At the ML-DFT-r2SCAN level, the Hf2Pb2BaS7 (110) surface (space group #36) shows a VBM depth below vacuum of 5.5 eV.
According to ML-DFT-r2SCAN, the (111) surface of RbKAuBi (space group Pnma) has a VBM depth below vacuum of 2.6 eV.
At the ML-DFT-r2SCAN level, the Be4MgTe5 (120) surface (space group #82) shows a VBM depth below vacuum of 5.7 eV.
According to ML-r²SCAN+rVV10, the NbLiSiO5 (1-13) surface (space group #2) has a VBM depth below vacuum of 7.2 eV.
According to ML-r²SCAN+rVV10, the MoAc3O6Cl3 (10-10) surface (space group #176) has a VBM depth below vacuum of 6.6 eV.
According to ML-r²SCAN+rVV10, the Sr3SeS2 (010) surface (space group #9) has a VBM depth below vacuum of 4.6 eV.
According to ML-r²SCAN+rVV10, the Bi3Sb5Te3Se9 (001) surface (space group #11) has a VBM depth below vacuum of 5.5 eV.
At the ML-r²SCAN+rVV10 level, the Th2K2Se5 (110) surface (space group #36) shows a VBM depth below vacuum of 4.8 eV.
At the ML-r²SCAN+rVV10 level, the InCuGe2P4 (102) surface (space group #121) shows a VBM depth below vacuum of 5.1 eV.
At the ML-r²SCAN+rVV10 level, the ZrZn3S5 (100) surface (space group #51) shows a VBM depth below vacuum of 6.1 eV.
According to ML-r²SCAN+U+rVV10, the (21-31) surface of Sr6Ni5O15 (space group R-3) has a VBM depth below vacuum of 4.7 eV.
At the ML-DFT-r2SCAN level, a (110)-oriented surface of tin monosulfide (SnS) (space group #216) shows a VBM depth below vacuum of 4.9 eV.
According to ML-DFT-r2SCAN, the Sc2Zn2O5 (11-1) surface (space group #14) has a VBM depth below vacuum of 5.9 eV.
At the ML-DFT-r2SCAN level, the NbHfBiO6 (110) surface (space group #33) shows a VBM depth below vacuum of 6.3 eV.
At the ML-r²SCAN+rVV10 level, the Rb2SiTeSeS (131) surface (space group #12) shows a VBM depth below vacuum of 4.5 eV.
According to ML-DFT-r2SCAN, the IrReZr2Sb2 (001) surface (space group #115) has a VBM depth below vacuum of 3.6 eV.
At the ML-DFT-r2SCAN level, the CTi2N4 (100) surface (space group #62) shows a VBM depth below vacuum of 6.1 eV.
At the ML-DFT-r2SCAN level, the Zn2CdMg2Se5 (30-2) surface (space group #5) shows a VBM depth below vacuum of 6.2 eV.
At the ML-DFT-r2SCAN level, the Al7O2F17 (001) surface (space group #5) shows a VBM depth below vacuum of 9.0 eV.
According to ML-DFT-r2SCAN, the CaNa2P4O12 (001) surface (space group #125) has a VBM depth below vacuum of 6.1 eV.
According to ML-r²SCAN+U+rVV10, the VSO5 (001) surface (space group #85) has a VBM depth below vacuum of 7.4 eV.
At the ML-DFT-r2SCAN level, the (100) surface of FeAlO3 (space group P-43m) shows a VBM depth below vacuum of 5.9 eV.
At the ML-DFT-r2SCAN level, the Zn2BaSi2O7 (110) surface (space group #63) shows a VBM depth below vacuum of 6.6 eV.
At the ML-r²SCAN+rVV10 level, the FeCdCuTe3 (103) surface (space group #122) shows a VBM depth below vacuum of 5.1 eV.